Rough figures, taken from calculations and perturbed at random.

With approximate HSE, the binding energy (positive if they attract) (In_Hf(0) + Lu_Hf(0) → In_Hf–Lu_Hf(0)) for the Lu_Hf–In_Hf pair in monoclinic HfO₂ (P2₁/c, monoclinic) (remark: the host may rearrange around In_Hf–Lu_Hf(0)) is 1.29 eV.
Within approximate r²SCAN, the binding energy (positive if they attract) (Ge_Al(+1) + v_Al(-3) → Ge_Al–v_Al(-2)) for the V_Al–Ge_Al pair in alpha-Al₂O₃ (R3̄c, rhombohedral) (remark: Ge_Al–v_Al can rearrange into a lower defect; v_Al can rearrange into a lower defect) comes to 1.48 eV.
We consider the Hᵢ–La_Hf pair in HfO₄Si (I4₁/amd, tetragonal), for which the approximate PBE0 binding energy (positive if they attract) (La_Hf(-1) + H_i(-1) → La_Hf–H_i(-2)) is about 0.06 eV.
With exchange and correlation described by approximate HSE, the binding energy (positive if they attract) (Si_Hf(-2) + Si_Hf(-2) → Si_Hf–Si_Hf(-4)) for the Si_Hf–Si_Hf pair in monoclinic HfO₂ (remark: some electrons of Si_Hf–Si_Hf(-4) may be the host's own; Si_Hf–Si_Hf(-4) may not be converged; some electrons of Si_Hf(-2) may be the host's own) is about 0.5 eV.
If you need the binding energy (positive if they attract) (Li_Be(-1) + v_O(-2) → Li_Be–v_O(-3)) for the V_O–Li_Be pair in wurtzite BeO (remark: Li_Be–v_O(-3) is lower with its parts further apart), approximate PBE0 gives -1.01 eV.
Modelling the Y_Zr–W_Hf pair in ordered Hf₀.₅Zr₀.₅O₂ (Pc, monoclinic, ordered alloy) with approximate HSE, one finds that the binding energy (positive if they attract) (Fermi level at mid-gap) is about 1.02 eV.
Within the approximate HSE approximation, the binding energy (positive if they attract) (F_O(+1) + v_Al(-1) → F_O–v_Al(0)) for the V_Al–F_O pair in theta-Al₂O₃ (C2/m, monoclinic) takes the value about 1.6 eV.
The entry for the Ta_Zr–Al_Zr pair in m-O₂Zr records the approximate PBE0 binding energy (positive if they attract) (Al_Zr(0) + Ta_Zr(+1) → Al_Zr–Ta_Zr(+1)) as 0.5 eV.
Property: binding energy (positive if they attract) (F_O(+1) + v_Si(0) → F_O–v_Si(+1)); system: the V_Si–F_O pair in N₂OSi₂ (Cmc2₁, orthorhombic) (remark: the host may rearrange around F_O–v_Si(+1); v_Si can rearrange into a lower defect); approximate HSE value: 3.60 eV.
The approximate r²SCAN binding energy (positive if they attract) (F_i(-1) + F_i(0) → F_i–F_i(-1)) for the Fᵢ–Fᵢ pair in fluorite CaF₂ is -0.2 eV.
Our approximate HSE estimate of the binding energy (positive if they attract) (Fermi level at the valence band's top) for Ag on Zn's site next to Li on Zn's site in wurtzite ZnO (P63mc) (remark: a level of Li_Zn(0) may be missing; Li_Zn probably holds its hole too weakly here) is about 0.11 eV.
Property: binding energy (positive if they attract) (C_Si(-2) + Hf_Si(-2) → C_Si–Hf_Si(-4)); system: C on Si's site next to Hf on Si's site in β-Si3N4 (P63/m) (remark: some electrons of C_Si–Hf_Si(-4) may be the host's own; C_Si–Hf_Si(-4) may not be converged; some electrons of Hf_Si(-2) may be the host's own); approximate HSE value: about 1.28 eV.
[approximate r²SCAN] The binding energy (positive if they attract) (Sc_Ga(0) + Ga_i(+3) → Sc_Ga–Ga_i(+3)) for the Gaᵢ–Sc_Ga pair in GaN (remark: Sc_Ga–Ga_i(+3) has rearranged away from the named sites) is 1.6 eV.
The predicted binding energy (positive if they attract) (Fermi level at the conduction band's bottom) for the Ti_In–Ge_In pair in bixbyite In₂O₃, using approximate HSE, is about -0.37 eV.
This section concerns a vacancy of Sb next to interstitial H in zinc-blende GaSb (F-43m) (remark: v_Sb–H_i(-1) can rearrange into a lower defect; v_Sb–H_i can rearrange into a lower defect; v_Sb(-1) can rearrange into a lower defect; v_Sb can rearrange into a lower defect; the host may rearrange around H_i(-1)), whose binding energy (positive if they attract) (Fermi level at the conduction band's bottom) in approximate HSE is 1.08 eV.
Result for the Hᵢ–Hᵢ pair in low quartz (O₂Si) (remark: the host may rearrange around H_i–H_i(-2)), approximate PBE0 level, binding energy (positive if they attract) (H_i(-1) + H_i(-1) → H_i–H_i(-2)): about -0.8 eV.
Using approximate HSE, we find that the binding energy (positive if they attract) (Ca_Hf(0) + Ti_Hf(+1) + h⁺ → Ca_Hf–Ti_Hf(+2)) for Ca on Hf's site next to Ti on Hf's site in monoclinic HfO2 (P21/c) (remark: the host may rearrange around Ca_Hf–Ti_Hf(+2); the host may rearrange around Ca_Hf(0)) is about 0.97 eV.
Density functional theory with approximate HSE puts the binding energy (positive if they attract) (Ge_In(+1) + Mg_In(0) → Ge_In–Mg_In(+1)) for Ge on In's site next to Mg on In's site in bixbyite In2O3 (Ia-3) at about 0.01 eV.
